# Surrogate-model predictions (not simulated directly)

AlPSe3S (space group #1), (1-11) surface, from the bulk band edges by ML-r2SCAN+rVV10 → electron affinity 4.61 eV
Ag2P2O7 (space group C2/m), (11-1) surface, from the bulk band edges by ML-HSE06 → electron affinity 6.40 eV
HfSi2O6 (space group #15), (110) surface, from the bulk band edges by ML-r2SCAN → electron affinity 1.36 eV
ZrRu2O6 (space group Pnnm), (010) surface, from the bulk band edges by ML-HSE06 → electron affinity 5.06 eV
Nb2Mo2WO13 (space group #15), (010) surface, from the bulk band edges by ML-r2SCAN+rVV10 → electron affinity 5.44 eV
Mg2MnF8 (space group C2/m), (001) surface, from the bulk band edges by ML-HSE06 → electron affinity 6.65 eV
Ca6ZrTe8 (space group #225), (331) surface, from the bulk band edges by ML-r2SCAN+rVV10 → electron affinity 3.74 eV
AlSiS3 (space group #148), (5-4-13) surface, from the bulk band edges by ML-HSE06 → electron affinity 3.79 eV